Estimates, from a fitted model

For each compound: ML-estimated formation enthalpy [eV/atom]; ML-estimated volume per atom [Å^3]; ML-estimated Young's modulus [GPa]; ML-estimated thermal conductivity k [W/(m K)]
NiH4CBr2O4: -1.01, 12.8, 34.3, 1.86
Ga2GeO5: -2.16, 11.8, 176, 6.3
Ni3Ge2: -0.32, 12.6, 171, 14.3
Pt4P: -0.23, 14.9, 142, 16.9
FeS2F10: -1.90, 14.6, 18.5, 1.25
TbTi2Al10: -0.40, 17.0, 181, 26.5
Nd3Mn9Sn3AsRu: -0.43, 18.7, 122, 2.20
LaPd6Pt2: -0.43, 16.7, 147, 34.1